# Learned estimates of DFT results for materials that may not exist

Calculations on Pd3Nb4Se12 [C2/m, no. 12] with ML-r²SCAN+rVV10 yield a plasma energy of 1.82 eV.

With ML-r²SCAN, we obtain for Tl5Nd3 [Cmcm, no. 63] a plasma energy of 2.75 eV.

Calculations on Ga3Rh2Re3Ge [P-62m, no. 189] with ML-r²SCAN yield a plasma energy of 3.42 eV.

With ML-r²SCAN, we obtain for CaGeMg14 [P31m, no. 157] a plasma energy of 4.40 eV.

Calculations on Pd6Ga5Sn [Cmmm] with ML-r²SCAN yield a plasma energy of 6.59 eV.

With ML-r²SCAN, we obtain for Os2Re2WC [P-6m2, no. 187] a plasma energy of 4.76 eV.

With ML-r²SCAN, we obtain for Au28NiCu13Co7 [P4/mmm, no. 123] a plasma energy of 4.81 eV.

With ML-r²SCAN+rVV10, we obtain for Ga3Ta2 [C2/m, no. 12] a plasma energy of 3.97 eV.